Compound  Symmetry  Theory  Result
Mg₂InSbP₄  Pmn2₁  ML-r²SCAN  frequency ω of the strongest infrared-active mode 340 cm-1
Al3Sn3Ge4B2Ir15Pt3  Cm  ML-r²SCAN  cohesive energy (E_coh) 6.15 eV/atom
K₃UTe₄  P2/c  ML-r2SCAN+rVV10  electron density-of-states effective mass 7.9 m_e
Cmc21 Rb2S3(010) on P63/mmc MoTe2(0001)  -  ML-r2SCAN+rVV10  shortest distance across the interface 3.54 Å
SiWMoO₈  R3  ML-r²SCAN  VB1–VB2 splitting 0.006 eV
C₆H₁₂P₆O₁₀Zn  P-1  ML-r2SCAN+rVV10  66 component of the elastic stiffness tensor in Voigt notation 12.4 GPa
Pu₂Au  R-3  ML-r²SCAN  volume per atom 25.4 Å³/atom
Zr₂Ni₂In  P4/mbm  ML-r²SCAN  hyperbolic window width 0.000 eV
CeV₂O₅  Pbam  ML-r²SCAN  net magnetization 0.427 T
cesium tetrafluoroargentate(III)  I4/mcm  ML-r2SCAN + spin-orbit coupling  linear-in-k valence-band spin-splitting parameter 0.0000 eV Å
BaSr₂Y₄  C2  ML-r²SCAN  interband ε2 at 1.25 eV 24.1
Pb₁₆Ti₁₅WO₄₈  I4mm  ML-r²SCAN  vibrational contribution to the free energy at 600 K -83 meV/atom